A fitted model's guesses for known or invented materials (not simulated directly)

Calculations on Ca2GaRuO6 in P21/c with ML-r²SCAN and HSE06 yield an ε∞ of 5.29. With ML-DFT-r2SCAN, we obtain for Ca2LaSnO in P4/mmm (remark: without LO-TO splitting) a highest Γ-point phonon frequency of 343 1/cm. With ML-DFT-r2SCAN, we obtain for BaLaIrH6Te in Fdd2 an effective mass of electrons of 0.91 m_e. With ML-r²SCAN+rVV10 with HSE06 band edges, we obtain for Al(111) bonded to BaF2(110) a φBn of 2.50 eV. Calculations on a-(HfO2)0.685(Al2O3)0.124(SiO2)0.191 with ML-r²SCAN+rVV10 (remark: a learned potential made the glass) yield an energy of formation from the elements of -3.48 eV/atom. Calculations on a-ZrO2 covered by Zn3Zr with ML-DFT-r2SCAN (remark: a learned potential made the glass; this method failed a lab check) yield an effective workfunction Φ_eff of 3.81 eV. With ML-DFT-r2SCAN, we obtain for KTl6B7S14 in R-3 (temperature: 300) an isotopically pure average lattice thermal conductivity at 300 K (r2SCAN, BTE) of 0.299 W/(m·K). With ML-r²SCAN+rVV10, we obtain for amorphous Sn79B14Ga7 oxide (remark: a learned potential made the glass) a density (d) of 6.09 g/cm^3.